Rough figures, taken from calculations and perturbed at random

HfO2 (Pca21), Sr occupying one Hf site as a nearest neighbour of the Y_Hf substitutional defect
functional: approximate HSE06
remark: the host may rearrange around Sr_Hf–Y_Hf(+1); the host may rearrange around Sr_Hf(+1)
binding energy associated with Sr_Hf(+1) + Y_Hf(0) → Sr_Hf–Y_Hf(+1): 0.66 eV

α-quartz SiO2, Sn on Si's site next to interstitial H
functional: approximate HSE06
complex binding energy for total charge 0: 1.98 eV